The numbers that follow are not calculations or measurements: all are machine-learned estimates of what the specified method would give. Some random noise has been added.

Going by ML-predicted HSE06, the binding energy (cost of moving the two defects far apart, all species neutral) for H at a site normally held by S directly beside C at a site normally held by S in WS2 (P63/mmc) should be 0.40 eV.
System: a complex of the Cl interstitial and a single C atom replacing O at nearest-neighbour separation in Si2N2O (remark: all defects neutral); functional: ML-predicted HSE06; pair binding energy: 3.1 eV.
Note on a single Te atom replacing Sb next to an interstitial W atom in zinc-blende GaSb (remark: all defects neutral): pair binding energy with ML-predicted HSE06 is 0.38 eV.
Question: For W at an interstitial site adjacent to a single Ta atom replacing Si in SiC (F-43m), what is the binding energy (drop in energy from two distant neutral defects to one neutral pair) in ML-predicted HSE06? Answer: 0.9 eV.
The neutral-pair binding energy (positive when the pair is more stable than its separate neutral parts) for one Ag atom in an interstitial position and Br at a site normally held by O in adjacent positions in the bixbyite In2O3 lattice, according to ML-predicted HSE06, is -0.5 eV.
Next is substitutional Zn on the Si site in the first coordination shell of the Au_i defect in ZrSiO4 (I41/amd), where ML-predicted HSE06 puts the pairing energy (isolated neutral defects minus neutral pair, positive if bound) at 3.2 eV.
For the nearest-neighbour pair of Sb substituting for S and a vacant W site in monolayer WS2, the pair binding energy (energy of the isolated neutral defects minus that of the neutral pair) expected from ML-predicted HSE06 is 1.7 eV.
In the case of a pair of adjacent defects in zinc-blende GaSb comprising a single Sc interstitial and one Co atom in place of a host Ga atom, the pair dissociation energy (energy needed to split the neutral pair into isolated neutral defects) from ML-predicted HSE06 is 1.3 eV.
The ML-predicted HSE06 functional places the defect-pair binding energy for a defect pair in rutile SnO2 with one Ru atom in an interstitial position next to a single S atom replacing O (remark: all defects neutral) at about 0.8 eV.
